Properties predicted by machine learning for possibly hypothetical materials (not calculations).

Task: estimate the ML-DD-RSH-CAM result for O vacancy in ZrO2 [Pca21] (remark: further charges may be stable).
Answer: (+1/0) CTL above the VBM 4.78 eV

Q: What does ML-DD-RSH-CAM give for a barium dopant on a calcium site (Ba_Ca) in orthorhombic CaB4S7 [Pmn2_1] (remark: further charges may be stable)?
A: The (+1/0) CTL above the VBM is 0.26 eV.

Q: What does ML-DD-RSH-CAM give for N on O's site in Ca3ZrSi2O9 [P21/c] (remark: further charges may be stable)?
A: The (+1/0) CTL above the VBM is 2.23 eV.

Q: What does ML-HSE06 give for the phosphorus self-interstitial (P_i) in rhombohedral InTlP2 [R3m] (remark: further charges may be stable)?
A: The (+1/0) CTL above the VBM is 0.56 eV.

Q: What does ML-HSE06 give for interstitial In in In2SiO4 [Pnma] (remark: further charges may be stable)?
A: The (+1/0) CTL above the VBM is 2.39 eV.

Task: estimate the ML-HSE06 result for a hydrogen interstitial (H_i) in triclinic Li4WO5 [P-1] (remark: further charges may be stable).
Answer: (+1/0) CTL above the VBM 4.00 eV

Task: estimate the ML-r2SCAN with HSE06 band edges result for a tin vacancy (V_Sn) in orthorhombic Sr2Sn [Pnma] (remark: further charges may be stable).
Answer: (+1/0) CTL above the VBM 0.54 eV

Task: estimate the ML-r2SCAN with HSE06 band edges result for a chlorine dopant on a selenium site (Cl_Se) in monoclinic Ba2B4Se13 [P2_1/c] (remark: further charges may be stable).
Answer: (+1/0) CTL above the VBM 0.76 eV

Task: estimate the ML-r2SCAN with HSE06 band edges result for a potassium vacancy (V_K) in triclinic K2Ba5F12 [P1] (remark: further charges may be stable).
Answer: (+1/0) CTL above the VBM 1.00 eV

Q: What does ML-r2SCAN with HSE06 band edges give for an aluminum dopant on a zinc site (Al_Zn) in monoclinic zinc tungstate (remark: further charges may be stable)?
A: The (+1/0) CTL above the VBM is 3.96 eV.

Task: estimate the ML-r2SCAN with HSE06 band edges result for an iodine dopant on an oxygen site (I_O) in cubic Y2(CO3)3 (yttrium(III) carbonate) [I2_13] (remark: further charges may be stable).
Answer: (+1/0) CTL above the VBM 4.35 eV

Task: estimate the ML-HSE06 result for a rhodium dopant on a germanium site (Rh_Ge) in orthorhombic BeGeN2 [Pna2_1] (remark: further charges may be stable).
Answer: (+1/0) CTL above the VBM 1.46 eV

Q: What does ML-HSE06 give for tantalum on the lithium site (Ta_Li) in triclinic KLi4TaO5 [P-1] (remark: further charges may be stable)?
A: The (+1/0) CTL above the VBM is 4.56 eV.

Task: estimate the ML-r2SCAN+rVV10 with HSE06 band edges result for Zr on Sc's site in ScPSe3S [P-1] (remark: further charges may be stable).
Answer: (+1/0) CTL above the VBM 1.52 eV

Q: What does ML-DD-RSH-CAM give for an oxygen dopant on a phosphorus site (O_P) in orthorhombic SiP2 (silicon diphosphide) [Pbam] (remark: further charges may be stable)?
A: The (+1/0) CTL above the VBM is 1.02 eV.

Task: estimate the ML-HSE06 result for a germanium dopant on a cesium site (Ge_Cs) in monoclinic CsRbBiSb [P2_1/c] (remark: further charges may be stable).
Answer: (+1/0) CTL above the VBM 0.47 eV

Q: What does ML-r2SCAN+rVV10 with HSE06 band edges give for Na on Ca's site in Na2Ca3PuS6 [C2/m] (remark: further charges may be stable)?
A: The (+1/0) CTL above the VBM is 0.28 eV.

Task: estimate the ML-r2SCAN with HSE06 band edges result for a chlorine dopant on an oxygen site (Cl_O) in schafarzikite-type zinc antimonite (remark: further charges may be stable).
Answer: (+1/0) CTL above the VBM 3.14 eV

Task: estimate the ML-DD-RSH-CAM result for arsenic on the selenium site (As_Se) in rhombohedral CdScAsSe [R3m] (remark: further charges may be stable).
Answer: (+1/0) CTL above the VBM 0.01 eV

Q: What does ML-r2SCAN+rVV10 with HSE06 band edges give for an arsenic dopant on a sulfur site (As_S) in cubic PbS (lead sulphide) [Fm-3m] (remark: further charges may be stable)?
A: The (+1/0) CTL above the VBM is 0.01 eV.

Task: estimate the ML-HSE06 result for an aluminum dopant on a zinc site (Al_Zn) in cubic ordered Cd0.75Zn0.25Se [P-43m] (remark: further charges may be stable).
Answer: (+1/0) CTL above the VBM 1.69 eV

Task: estimate the ML-HSE06 result for a carbon dopant on an arsenic site (C_As) in tetragonal ZnAs2 (zinc diarsenide) [P4_32_12] (remark: further charges may be stable).
Answer: (+1/0) CTL above the VBM 0.18 eV

Q: What does ML-r2SCAN+rVV10 with HSE06 band edges give for a manganese dopant on a hafnium site (Mn_Hf) in rhombohedral ordered Hf0.75Zr0.25S2 [R-3m] (remark: further charges may be stable)?
A: The (+1/0) CTL above the VBM is 0.20 eV.

Task: estimate the ML-DD-RSH-CAM result for Bi on Cu's site in CuBi2O4 [Fd-3m] (remark: further charges may be stable).
Answer: (+1/0) CTL above the VBM 2.06 eV

Task: estimate the ML-HSE06 result for a chlorine dopant on a sulfur site (Cl_S) in tetragonal ordered MgSe0.2S0.8 [I4/mmm] (remark: further charges may be stable).
Answer: (+1/0) CTL above the VBM 3.50 eV

Task: estimate the ML-r2SCAN with HSE06 band edges result for the selenium self-interstitial (Se_i) in cubic ordered SnSe0.875S0.125 [F-43m] (remark: further charges may be stable).
Answer: (+1/0) CTL above the VBM 0.10 eV

Q: What does ML-HSE06 give for Cr on Mg's site in Mg3V2O8 [R-3m] (remark: further charges may be stable)?
A: The (+1/0) CTL above the VBM is 3.48 eV.

Q: What does ML-HSE06 give for a fluorine dopant on an oxygen site (F_O) in orthorhombic CaPt3O6 [Cmmm] (remark: further charges may be stable)?
A: The (+1/0) CTL above the VBM is 0.52 eV.

Q: What does ML-HSE06 give for an oxygen dopant on a phosphorus site (O_P) in chalcopyrite magnesium germanium phosphide (remark: further charges may be stable)?
A: The (+1/0) CTL above the VBM is 0.65 eV.

Task: estimate the ML-HSE06 result for La on K's site in K2Te [Fm-3m] (remark: further charges may be stable).
Answer: (+1/0) CTL above the VBM 2.84 eV

Q: What does ML-DD-RSH-CAM give for Ga on Ra's site in Ra3GaP3 [Pnma] (remark: further charges may be stable)?
A: The (+1/0) CTL above the VBM is 0.88 eV.

Task: estimate the ML-HSE06 result for a chlorine dopant on a sulfur site (Cl_S) in monoclinic BiInTeS2 [P2_1/m] (remark: further charges may be stable).
Answer: (+1/0) CTL above the VBM 1.59 eV